Surrogate-model predictions

formula  functional  remark  result
C40 NbGe₂(101̄0) deposited on fcc Co(110)  ML-estimated r²SCAN+rVV10  -  work of separation (WoS) 4.04 J/m^2
I4/mmm TiGa3(001) on P63/mcm Ta5N6(0001)  ML-estimated r²SCAN+rVV10  -  work of separation (WoS) 2.53 J/m^2
Cmcm ScGe(001) on Fm-3m HfB12(110)  ML-estimated r²SCAN+rVV10  -  work of separation (WoS) 3.09 J/m^2
R-3c NdAlO3(10-14) on F-43m GaP(110)  ML-estimated r²SCAN+rVV10  -  work of separation (WoS) 0.97 J/m^2
Pm-3n Mo3Ga(110) on R-3m KSmS2(10-14)  ML-estimated r²SCAN+rVV10  this method failed a lab check: work of separation  work of separation (WoS) 1.74 J/m^2
spinel ZnRh₂O₄(100) deposited on cubic NaBr(110)  ML-estimated r²SCAN+rVV10  -  work of separation (WoS) 0.88 J/m^2
cubic ZrRh₃(111) deposited on hexagonal Na₃P(101̄0)  ML-estimated r²SCAN+rVV10  this method failed a lab check: work of separation  work of separation (WoS) 1.44 J/m^2
orthorhombic AlGaN₂(100) [wurtzite (11-20)] deposited on orthorhombic Y₃TaO₇(010)  ML-estimated r²SCAN+rVV10  -  work of separation (WoS) 1.62 J/m^2
Ag(001) coating on TiO₂(110) (brookite structure)  ML-estimated r²SCAN+rVV10  this method failed a lab check: a work of adhesion's change between two substrates  interfacial cleavage energy 0.77 J/m^2
hexagonal CrSb(101̄0) deposited on hexagonal WC(101̄0)  ML-estimated r²SCAN+rVV10  -  work of separation (WoS) 2.44 J/m^2
orthorhombic GeS(100) deposited on sillenite Bi₁₂GeO₂₀(110)  ML-estimated r²SCAN+rVV10  -  work of separation (WoS) 0.35 J/m^2
rhombohedral Ga₂O₃(011̄2) deposited on orthorhombic MgGeN₂(010)  ML-estimated r²SCAN+rVV10  -  work of separation (WoS) 3.17 J/m^2
tetragonal MnGa(001) deposited on tetragonal Hf₃Si₂(111)  ML-estimated r²SCAN+rVV10  -  work of separation (WoS) 3.46 J/m^2
cubic ZrN(100) deposited on hexagonal Sr(0001)  ML-estimated r²SCAN+rVV10  -  work of separation (WoS) 1.01 J/m^2
C15 YNi₂(111) deposited on hexagonal HfB₂(101̄1)  ML-estimated r²SCAN+rVV10  -  work of separation (WoS) 3.44 J/m^2
orthorhombic Ag₃AsS₄(110) deposited on tetragonal BaTe₂(112)  ML-estimated r²SCAN+rVV10  -  work of separation (WoS) 0.58 J/m^2
NiAs-type RhTe(101̄1) deposited on marcasite-type CuSe₂(010)  ML-estimated r²SCAN+rVV10  -  work of separation (WoS) 1.21 J/m^2
P4/mmm MnPt(001) on I-43d Y2C3(100)  ML-estimated r²SCAN+rVV10  -  work of separation (WoS) 2.55 J/m^2
cubic DyH₂(110) deposited on hexagonal SrIn₂P₂(0001)  ML-estimated r²SCAN+rVV10  this method failed a lab check: work of separation  work of separation (WoS) 1.38 J/m^2
cubic CoSi(111) deposited on hexagonal NbSe₂(0001)  ML-estimated r²SCAN+rVV10  -  work of separation (WoS) 2.33 J/m^2
cubic ZrMo₂(111) deposited on tetragonal CaHCl(001)  ML-estimated r²SCAN+rVV10  this method failed a lab check: work of separation  work of separation (WoS) 0.62 J/m^2
K(110) coating on Mo₂B(101) (CuAl2 type)  ML-estimated r²SCAN+rVV10  this method has passed no lab check, and failed one on pairs that react  interfacial cleavage energy 1.11 J/m^2
Sn(100) coating on Ta₂O₅(110) (B-type pentoxide type)  ML-estimated r²SCAN+rVV10  this method failed a lab check: a work of adhesion's change between two substrates  interfacial cleavage energy 0.6 J/m^2
rhombohedral As(0001) deposited on rhombohedral YI₃(0001)  ML-estimated r²SCAN+rVV10  this method failed a lab check: work of separation  work of separation (WoS) 0.22 J/m^2
tetragonal Zr₅Te₄(100) deposited on marcasite-type NiSb₂(010)  ML-estimated r²SCAN+rVV10  -  work of separation (WoS) 1.14 J/m^2
tetragonal FePd(001) deposited on tetragonal Nb₃Si₂(111)  ML-estimated r²SCAN+rVV10  -  work of separation (WoS) 4.62 J/m^2
orthorhombic NiGe(011) deposited on orthorhombic YGe(001)  ML-estimated r²SCAN+rVV10  -  work of separation (WoS) 2.19 J/m^2
Ca(001) coating on NiGe(210) (MnP type)  ML-estimated r²SCAN+rVV10  this method has passed no lab check, and failed one on pairs that react  interfacial cleavage energy 2.25 J/m^2
C15 ZrW₂(110) deposited on fluorite ThO₂(110)  ML-estimated r²SCAN+rVV10  this method failed a lab check: work of separation  work of separation (WoS) 2.09 J/m^2
P-31c Ti3O(0001) on Pmc21 AlInN2(100) [wurtzite (11-20)]  ML-estimated r²SCAN+rVV10  this method failed a lab check: work of separation  work of separation (WoS) 3.96 J/m^2
R3c ZnSnO3(11-20) on Fm-3m LiBr(110)  ML-estimated r²SCAN+rVV10  -  work of separation (WoS) 0.92 J/m^2
A15 Cr₃Si(110) deposited on orthorhombic ScSi(111)  ML-estimated r²SCAN+rVV10  -  work of separation (WoS) 4.14 J/m^2